Machine-learning estimates for known or invented materials:

Formula  Space group  System  Method  Remark  Result
amorphous Si52La41Sc7 oxide  -  -  ML-r²SCAN  a learned potential made the glass  predicted bandgap energy with band tails included 4.54 eV
MnGe2TaO8  P42/m  -  ML-HSE06  -  high-frequency dielectric constant 4.34
Hf3N (0001) surface  R-3m, #166  -  ML-r²SCAN  -  work function 4.56 eV
PtTiO4  Pnma, #62  calculated at 300 K  ML-r²SCAN  -  lattice contribution to thermal conductivity in the isotopically pure limit 12.8 W m-1 K-1